These calculated values have been blurred a little, so none is exact

N on O's site next to Ti on In's site in bixbyite In2O3 in Ia-3 was studied in approximate HSE06, where its neutral-state association energy equals 1.02 eV.

C on Ge's site next to Sn on Ge's site in alpha-Ge was studied in approximate HSE06, where its binding energy, neutral complex from neutral partners equals 0.54 eV.

The Mg_Al-V_O complex in theta-Al2O3 was studied in approximate HSE06, where its E_B (neutral) equals 3.14 eV.

Within approximate HSE06, Ca in place of one Ga atom paired with Li at a Ga site in beta-Ga2O3 in C2/m is found to have an energy released by the reaction Ca_Ga(-1) + Li_Ga(-2) → Ca_Ga–Li_Ga(-3) of -0.78 eV.

Within approximate HSE06, interstitial Na directly beside one Zn atom in place of a host Si atom in Si-I is found to have a defect-pair binding energy for Zn_Si(-1) + Na_i(+1) → Zn_Si–Na_i(0) of 0.87 eV.

Within approximate HSE06, a complex of a hafnium atom occupying a silicon site and an extra, interstitial copper atom in α-quartz SiO2 is found to have an association energy for Hf_Si(0) + Cu_i(+1) → Hf_Si–Cu_i(+1) of -0.1 eV.

Within approximate HSE06, C on N's site next to P on N's site in wurtzite GaN is found to have a defect-pair binding energy for C_N(-1) + P_N(0) → C_N–P_N(-1) of 0.07 eV.

The Na_Cu-Zn_Cu pair in Cu2O in Pn-3m was studied in approximate HSE06, where its binding energy evaluated at the conduction band's bottom equals 0.27 eV.

The C_S-Re_Mo pair in bulk 2H-MoS2 was studied in approximate HSE06 (remark: the donor level of Re_Mo is probably too deep), where its charge-neutral pair binding energy equals 1.24 eV.

Within approximate HSE06, the Sc_Mg-V_Mg complex in rock-salt MgO is found to have a binding energy when E_F lies at the valence band's top of 0.21 eV.

Within approximate HSE06, I on Te's site next to a vacancy of Cd in zinc-blende CdTe is found to have a binding energy for all-neutral constituents of 1.42 eV.

An Al_Zr substitution next to a missing O atom in monoclinic ZrO2 was studied in approximate HSE06, where its complex binding energy for total charge +1 equals 0.64 eV.

Sn on Hf's site next to Zr on Hf's site in monoclinic HfO2 was studied in approximate HSE06, where its binding energy (positive if they attract) (between neutral defects) equals 0.15 eV.

The La_Hf-Mg_Hf pair in HfZrO4 in Pc (an ordered alloy) was studied in approximate HSE06 (remark: the host may rearrange around Mg_Hf(0)), where its binding energy for all-neutral constituents equals 1.25 eV.

The O_i defect with one O atom in an interstitial position as its nearest neighbour in InGaZnO4 in P2/m (an ordered alloy) was studied in approximate HSE06, where its energy released by the reaction O_i(-2) + O_i(0) → O_i–O_i(-2) equals 0.71 eV.

An empty Sn lattice site in the first coordination shell of the H interstitial in rutile SnO2 in P42/mnm was studied in approximate HSE06 (remark: v_Sn–H_i can rearrange into a lower defect; v_Sn can rearrange into a lower defect), where its energy gain upon v_Sn(-3) + H_i(+1) → v_Sn–H_i(-2) equals 3.53 eV.

La on Zr's site next to N on O's site in ZrSiO4 in I41/amd was studied in approximate HSE06, where its binding energy (attraction positive) for La_Zr(-1) + N_O(-1) → La_Zr–N_O(-2) equals -0.72 eV.

A single Ca atom replacing La and Si occupying one Al site side by side in rhombohedral LaAlO3 was studied in approximate HSE06, where its binding energy (positive if they attract) (Fermi level at mid-gap) equals 0.09 eV.

Within approximate HSE06, a nearest-neighbor pair of an O interstitial and a H_i interstitial in hexagonal La2O3 is found to have a stabilization energy of the pair in H_i(+1) + O_i(+1) → H_i–O_i(+2) of 0.41 eV.

Within approximate HSE06, the 1NN complex of Al on the Sc sublattice with substitutional N on the O site in bixbyite Sc2O3 (remark: the host may rearrange around Al_Sc–N_O(+3)) is found to have an association energy for Al_Sc(0) + N_O(+3) → Al_Sc–N_O(+3) of 0.96 eV.

Within approximate HSE06, a Ga atom occupying a Ti site beside Al on the Ti site in rutile TiO2 (remark: sensitive to the host's soft mode) is found to have a binding energy when E_F lies at mid-gap of 0.13 eV.

Within approximate HSE06, the Re-on-W substitution and a vacant W site side by side in 2H-WSe2 (remark: the donor level of Re_W is probably too deep) is found to have a binding energy at E_F = mid-gap of 0.92 eV.

Cl on S's site next to interstitial H in zinc-blende ZnS was studied in approximate HSE06, where its binding energy (positive if they attract) (Fermi level at mid-gap) equals -0.12 eV.

A vacant W site directly beside substitutional O on the S site in 2H-WS2 was studied in approximate HSE06, where its fixed-charge binding energy (q = 0) equals 0.27 eV.